Task: estimate the ML-r2SCAN meta-GGA result for the Na<sub>3</sub>LiN<sub>2</sub>O<sub>7</sub>(001) surface in C222<sub>1</sub>, orthorhombic (from the bulk band edges).
Answer: ionization potential (IP) 5.72 eV

Task: estimate the ML-r2SCAN meta-GGA result for the BiFeO<sub>3</sub>(11-20) surface in R3c, rhombohedral (from the bulk band edges).
Answer: ionization potential (IP) 6.59 eV

Task: estimate the ML model of the study of a defect (r²SCAN, against HSE06's band edges) result for chlorine on the oxygen site (ClO) in CeZr<sub>3</sub>O<sub>8</sub> in P1, triclinic (remark: further charges may be stable).
Answer: defect formation energy at mid-gap under the most favorable growth conditions 1.22 eV

Task: estimate the ML-r2SCAN meta-GGA result for the LuRhAu<sub>2</sub>(100) surface in Pmmn, orthorhombic.
Answer: surface energy γ 1.32 J m⁻²

Task: estimate the ML-HSE06 hybrid DFT result for the SnMo<sub>3</sub>S<sub>5</sub>O<sub>23</sub>(100) surface in I-42m, tetragonal (from the bulk band edges).
Answer: ionization potential (IP) 7.89 eV

Task: estimate the ML-r²SCAN+rVV10 result for Pd<sub>3</sub>InAs<sub>3</sub> in P6<sub>3</sub>/mmc, hexagonal.
Answer: estimated band gap E<sub>g</sub> 0.00 eV

Task: estimate the ML-r2SCAN meta-GGA result for the ScGa<sub>2</sub>/Si(100) interface, with segregated La.
Answer: γ<sub>int</sub> 0.49 J m⁻²

Task: estimate the ML-HSE06 hybrid DFT result for Cu<sub>3</sub>GeSi<sub>2</sub>O<sub>9</sub> in Pmma, orthorhombic.
Answer: estimated band gap E<sub>g</sub> 4.15 eV

Q: What does ML-r2SCAN meta-GGA give for the Co<sub>6</sub>ZnGa<sub>4</sub>Al(101) surface in P4mm, tetragonal?
A: The surface energy γ is 2.01 J m⁻².

Task: estimate the ML model of a dielectric-dependent hybrid + SOC result for β-Al0.75Ga1.25O3/β-Al1.5Ga0.5O3 on β-Ga2O3(010) (remark: this method failed a lab check).
Answer: conduction band offset E<sub>c</sub>(β-Al<sub>1.5</sub>Ga<sub>0.5</sub>O<sub>3</sub>) − E<sub>c</sub>(β-Al<sub>0.75</sub>Ga<sub>1.25</sub>O<sub>3</sub>) 0.69 eV

Q: What does ML-r2SCAN meta-GGA give for the PuRu<sub>3</sub>Pt<sub>2</sub>(11-20) surface in P6/mmm, hexagonal?
A: The work function is 4.13 eV.

Q: What does ML-PBE0 give for Lu<sub>2</sub>SnO<sub>5</sub> in Cmcm, orthorhombic (remark: without LO-TO splitting)?
A: The highest optical phonon frequency at Γ is 717 cm^-1.